Estimates, from a fitted model

# ML-estimated band gap [electron volts]; ML-estimated hardness [GPa]; ML-estimated volume per atom [Å³ per atom]; ML-estimated bulk modulus [GPa]
Ag₂S₄SnPt: 1.33, 1.67, 21.8, 55
CdCuGeS₄ [Ama2, no. 40]: 2.17, 3.10, 21.4, 50
In₂Bi₃S₇I: 1.56, 1.18, 25.4, 36
Y₂Cu₁.₆Ni₀.₄O₅: 2.19, 7.3, 12.77, 130
Na₀.₀₄Li₀.₄₆GePb₁.₇₅S₄: 2.05, 1.34, 24.0, 34
Al0.9In0.1N: 4.96, 15.7, 10.90, 190
Bi₁.₄Sb₀.₆Rh₂O₇: 1.12, 8.2, 12.21, 160
Hg₂GeS₄: 2.18, 1.47, 23.2, 42